Machine-learning estimates, not calculations

θ-aluminum oxide (C2/m), (Va<sub>Al</sub> + As<sub>Al</sub>) complex
functional: surrogate HSE06 hybrid DFT
remark: shallow levels aren't counted
(1+/0) donor level above the valence band: 0.89 eV

InGaZnO4 (P2/m), Sr on In's site next to interstitial Na, an ordered alloy
functional: ML-estimated HSE06 hybrid DFT
remark: shallow levels aren't counted
(1+/0) donor level above the valence band: 0.19 eV

4H-silicon carbide, (Ni<sub>i</sub> + Nb<sub>C</sub>) complex
functional: estimated HSE06 hybrid DFT
remark: shallow levels aren't counted
acceptor ionization energy (0/1-): 2.91 eV

m-hafnia, (Li<sub>Hf</sub> + C<sub>O</sub>) complex
functional: surrogate HSE06 hybrid DFT
remark: shallow levels aren't counted
(5+/3+) transition level above the valence band: 1.29 eV

zinc oxide, (C<sub>O</sub> + Al<sub>Zn</sub>) complex
functional: ML-predicted HSE06 hybrid DFT
remark: shallow levels aren't counted
(1+/0) donor level above the valence band: 1.19 eV

diamond (carbon), (Te<sub>C</sub> + Si<sub>C</sub>) complex
functional: surrogate HSE06 hybrid DFT
remark: shallow levels aren't counted
(1+/0) donor level above the valence band: 3.19 eV

ZrSiO4 (I41/amd), C on Zr's site next to Ge on Si's site
functional: surrogate HSE06 hybrid DFT
remark: shallow levels aren't counted
(1+/0) donor level above the valence band: 0.83 eV

cubic yttria (Ia-3), (Ti<sub>Y</sub> + Mg<sub>Y</sub>) complex
functional: estimated HSE06 hybrid DFT
remark: shallow levels aren't counted
(1+/0) donor level above the valence band: 0.83 eV

anatase TiO2 (I41/amd), Se on O's site next to Si on Ti's site
functional: surrogate HSE06 hybrid DFT
remark: shallow levels aren't counted
(6+/4+) transition level above the valence band: 1.38 eV

alpha-quartz silica (P3<sub>2</sub>21), (Li<sub>i</sub> + Se<sub>O</sub>) complex
functional: estimated HSE06 hybrid DFT
remark: shallow levels aren't counted
(3+/1+) transition level above the valence band: 0.15 eV

molybdenite (molybdenum disulphide) (P6<sub>3</sub>/mmc), (Mg<sub>Mo</sub> + Lu<sub>Mo</sub>) complex
functional: estimated HSE06 hybrid DFT
remark: shallow levels aren't counted
(3-/4-) transition level above the valence band: 1.42 eV

zinc-blende SiGe (F-43m), Cr on Ge's site next to La on Si's site, an ordered alloy
functional: ML-HSE06 hybrid DFT
remark: shallow levels aren't counted
acceptor ionization energy (0/1-): 0.64 eV

bixbyite indium(III) oxide, (S<sub>O</sub> + Ca<sub>In</sub>) complex
functional: surrogate HSE06 hybrid DFT
remark: shallow levels aren't counted
(1+/1-) transition level above the valence band: 2.1 eV

germanium, (Ni<sub>i</sub> + Va<sub>Ge</sub>) complex
functional: surrogate HSE06 hybrid DFT
remark: shallow levels aren't counted
acceptor ionization energy (0/1-): 0.14 eV

cassiterite (tin dioxide), (Na<sub>i</sub> + Co<sub>i</sub>) complex
functional: estimated HSE06 hybrid DFT
remark: shallow levels aren't counted
(4+/3+) transition level above the valence band: 0.23 eV

aluminum nitride, (Te<sub>N</sub> + Sc<sub>Al</sub>) complex
functional: surrogate HSE06 hybrid DFT
remark: shallow levels aren't counted
(3+/2+) triple donor level above the valence band: 0.41 eV

sinoite (disilicon dinitride oxide), (Fe<sub>Si</sub> + Ba<sub>Si</sub>) complex
functional: ML-estimated HSE06 hybrid DFT
remark: shallow levels aren't counted
(1-/2-) double acceptor level above the valence band: 2.77 eV

gallium nitride, (Cl<sub>i</sub> + Ca<sub>Ga</sub>) complex
functional: ML-estimated HSE06 hybrid DFT
remark: shallow levels aren't counted
(1+/0) donor level above the valence band: 0.29 eV